Calculated results with some random noise added

We ran approximate HSE06 on a Sn–Mg defect pair (Sn_{C}–Mg_{C}) in diamond (C) and found that its double donor level (2+/1+) above E_v is 0.41 eV. When a vacancy–Nb defect pair (V_{W}–Nb_{W}) in 2H-WSe2 (P6_3/mmc) is calculated with approximate HSE06, the double acceptor level (1-/2-) above E_v is 0.81 eV.